Surrogate-model predictions

| formula | functional | remark | result |
|---|---|---|---|
| Cu(110)/PrMg₂(110) | ML-r2SCAN+rVV10 | - | work per unit area to separate the interface into two free surfaces 2.73 J/m² |
| P42/mnm TaO2(110) on P6/mmm SrPd5(10-10) | ML-r2SCAN+rVV10 | - | work per unit area to separate the interface into two free surfaces 1.75 J/m² |
| MgF₂(100)/Rb₂CaH₄(001) | ML-r2SCAN+rVV10 | - | work per unit area to separate the interface into two free surfaces 0.29 J/m² |
| Nb₃Pt(110)/Y₂O₃(110) | ML-r2SCAN+rVV10 | this method failed a lab check: work of separation | work per unit area to separate the interface into two free surfaces 2.21 J/m² |
| Ta(110)/WO₂(100) | ML-r2SCAN+rVV10 | this method has passed no lab check, and failed one on pairs that react | reversible work per unit area to separate the interface into two free surfaces 3.32 J/m² |
| P6/mmm SrPd5(10-10) on P6322 Ni3N(0001) | ML-r2SCAN+rVV10 | - | work per unit area to separate the interface into two free surfaces 3.8 J/m² |
| Ru(0001)/Li₂S(111) | ML-r2SCAN+rVV10 | this method failed a lab check: work of separation | work per unit area to separate the interface into two free surfaces 0.92 J/m² |
| Ag(110)/LaPb₃(100) | ML-r2SCAN+rVV10 | - | work per unit area to separate the interface into two free surfaces 1.59 J/m² |
| Sb(0001)/LiCl(110) | ML-r2SCAN+rVV10 | this method failed a lab check: a work of adhesion's change between two substrates | reversible work per unit area to separate the interface into two free surfaces 0.24 J/m² |
| CdTe(100)/MnF₂(110) | ML-r2SCAN+rVV10 | - | work per unit area to separate the interface into two free surfaces 0.48 J/m² |
| LiO(101̄0)/MgO(100) | ML-r2SCAN+rVV10 | - | work per unit area to separate the interface into two free surfaces 0.94 J/m² |
| Fm-3m Ir(100) on I4/m Nb5Te4(100) | ML-r2SCAN+rVV10 | - | work per unit area to separate the interface into two free surfaces 2.07 J/m² |